# Output of a DFT surrogate for real and hypothetical materials

CaBi2Se4 in Pm, (10-1) surface; ML-RPBE; E$_{ads}$(O) from RPBE: 1.28 eV
Sr3AlB4As3P4 in C2/c; ML-r2SCAN; E$_{f}$: -0.67 eV atom⁻¹
cubic KZnF$_{3}$(110)/orthorhombic LaAsTe(100); ML-r²SCAN+rVV10 with HSE06 band edges; valence band offset of KZnF$_{3}$ with respect to LaAsTe: -5.39 eV
RbClO$_{3}$ in P4$_{3}$22, No. 95; ML-HSE06; predicted energy band gap: 7.06 eV
AcLa2Ga3Ge3 in P4/mmm, (001) surface; ML-r2SCAN; surface energy: 0.75 J m-2
Y3Fe2B2N3 in I4/mmm; ML-r2SCAN; modulus of rigidity: 112 GPa
BiScMoO$_{6}$ in P6$_{3}$/mmc, No. 194; ML-r²SCAN+U; CBM effective mass: 0.98 m_e
Y$_{2}$NiGaSn$_{5}$ in Amm2, No. 38; ML-r2SCAN; predicted energy band gap: 0.00 eV